Learned estimates of DFT results for known or invented materials (not calculations)

ML InSe supported on Fe(110) by ML-r2SCAN+rVV10 → unrelaxed separation energy per unit area 2.31 J m-2
monolayer TiS3 on ZrC(100) by ML-r2SCAN+rVV10 → unrelaxed separation energy per unit area 0.69 J m-2
ML α-In2Se3 (tetrahedral In down) supported on Al(110) by ML-r2SCAN+rVV10 → unrelaxed separation energy per unit area 0.71 J m-2
ML WSe2 supported on MoSi2(110) by ML-r2SCAN+rVV10 → unrelaxed separation energy per unit area 0.63 J m-2
ML PtTe2 supported on Nb(100) by ML-r2SCAN+rVV10 → unrelaxed separation energy per unit area 3.28 J m-2
ML GaS supported on As(0001) by ML-r2SCAN+rVV10 → unrelaxed separation energy per unit area 0.22 J m-2
ML TiS3 supported on Rh(111) by ML-r2SCAN+rVV10 → unrelaxed separation energy per unit area 2.44 J m-2
monolayer SnO on graphite by ML-r2SCAN+rVV10 → unrelaxed separation energy per unit area 0.22 J m-2
ML α-In2Se3 (tetrahedral In down) supported on ZrC(100) by ML-r2SCAN+rVV10 → unrelaxed separation energy per unit area 0.42 J m-2
monolayer SnSe on Cd(0001) by ML-r2SCAN+rVV10 → unrelaxed separation energy per unit area 0.56 J m-2
monolayer ZrS3 on PtTe by ML-r2SCAN+rVV10 → unrelaxed separation energy per unit area 0.30 J m-2
monolayer WSSe (S side down) on Pd(110) by ML-r2SCAN+rVV10 → unrelaxed separation energy per unit area 1.51 J m-2